Estimated by a model fitted to DFT

Calculations on the Cu(111)/MgO(110) interface with estimated r²SCAN+rVV10 (remark: this method failed a lab check: a work of adhesion's change between two substrates) yield a work of separation of 1.6 J/m². With estimated r²SCAN+rVV10, we obtain for the SrAg5(10-10)/KH(100) interface (remark: this method failed a lab check: work of separation) a work of separation of 0.6 J/m². With estimated r²SCAN+rVV10, we obtain for the Sm(0001)/Sr3SnO(100) interface a work of separation of 1.5 J/m². With estimated r²SCAN+rVV10, we obtain for Pm-3m ScF3(110) on Fm-3m Na2O(110) a work of separation of 2.4 J/m². Calculations on the YAg(110)/LiZn(110) interface with estimated r²SCAN+rVV10 yield a work of separation of 1.9 J/m². With estimated r²SCAN+rVV10, we obtain for the Y2BiO2(001)/NaInS2(10-14) interface (remark: this method failed a lab check: work of separation) a work of separation of 1.9 J/m². Calculations on the Mg3NF3(100)/PtS2(0001) interface with estimated r²SCAN+rVV10 yield a work of separation of 0.5 J/m². With estimated r²SCAN+rVV10, we obtain for the CrB(111)/tetragonal BaTiO3(100) interface (remark: this method failed a lab check: work of separation) a work of separation of 1.7 J/m². Calculations on the Ti(10-11)/Ni3C(10-14) interface with estimated r²SCAN+rVV10 yield a work of separation of 5.7 J/m². With estimated r²SCAN+rVV10, we obtain for the rhombohedral Ga2O3(01-12)/HfGeTe4(010) interface a work of separation of 0.3 J/m². Calculations on Y(0001) on CaZrO3(001) (orthorhombic perovskite structure) with estimated r²SCAN+rVV10 (remark: this method failed a lab check: a work of adhesion's change between two substrates) yield a work of separation of 1.8 J/m². With estimated r²SCAN+rVV10, we obtain for I41/a SrMoO4(001) on Immm Rb2PtS2(001) a work of separation of 0.4 J/m². With estimated r²SCAN+rVV10, we obtain for the Pt2Si3(0001)/Ta2Si(211) interface a work of separation of 3.3 J/m². With estimated r²SCAN+rVV10, we obtain for the TiAlN2(001) [rock salt (100)]/Cu2CdSiTe4(001) interface (remark: this method failed a lab check: work of separation) a work of separation of 1.1 J/m². Calculations on the Ti2O(01-11)/Co2FeSi(110) interface with estimated r²SCAN+rVV10 yield a work of separation of 3.9 J/m². Calculations on the In(110)/ZnSe(110) interface with estimated r²SCAN+rVV10 (remark: this method failed a lab check: work of separation) yield a work of separation of 0.6 J/m². Calculations on Fd-3m Si(110) on Pnma CaTiO3(100) with estimated r²SCAN+rVV10 yield a work of separation of 1.9 J/m². With estimated r²SCAN+rVV10, we obtain for the Bi4Se3(0001)/NbSb2(20-1) interface a work of separation of 0.5 J/m². Calculations on the Ni(110)/Cu2HgGeS4(103) interface with estimated r²SCAN+rVV10 (remark: this method failed a lab check: work of separation) yield a work of separation of 2.7 J/m². Calculations on the NiAl(110)/V-terminated V3Si(001) interface with estimated r²SCAN+rVV10 (remark: this method has passed no lab check, and failed one on pairs that react) yield a work of separation of 3.2 J/m². With estimated r²SCAN+rVV10, we obtain for I4/mmm Pa(101) on P63/mmc Mg(10-10) a work of separation of 2.1 J/m². With estimated r²SCAN+rVV10, we obtain for the SrMoO4(001)/BaCO3(101) interface a work of separation of 0.8 J/m². With estimated r²SCAN+rVV10, we obtain for the HfH2(112)/ErAs(100) interface a work of separation of 1.6 J/m². With estimated r²SCAN+rVV10, we obtain for the CdGeAs2(110)/UO3(110) interface a work of separation of 1 J/m². With estimated r²SCAN+rVV10, we obtain for the YSi(010)/CrB(021) interface a work of separation of 3.3 J/m². Calculations on the TaTe2(20-1)/LaGaO3(110) interface with estimated r²SCAN+rVV10 (remark: this method failed a lab check: work of separation) yield a work of separation of 0.3 J/m². Calculations on the K(110)/RuB2(110) interface with estimated r²SCAN+rVV10 (remark: this method has passed no lab check, and failed one on pairs that react) yield a work of separation of 1.3 J/m². With estimated r²SCAN+rVV10, we obtain for the NbAu2(11-20)/Zr2InN(0001) interface a work of separation of 4.3 J/m². With estimated r²SCAN+rVV10, we obtain for Pm-3m CoAl(110) on Fd-3m ZnGa2O4(100) (remark: this method failed a lab check: work of separation) a work of separation of 2.4 J/m². Calculations on the CuGaSe2(110)/Rb2PtCl6(110) interface with estimated r²SCAN+rVV10 yield a work of separation of 0.2 J/m². With estimated r²SCAN+rVV10, we obtain for the YSi(010)/CrO2(100) interface a work of separation of 3.3 J/m². Calculations on the Mg2Sn(111)/BaSiF6(11-20) interface with estimated r²SCAN+rVV10 yield a work of separation of 0.5 J/m².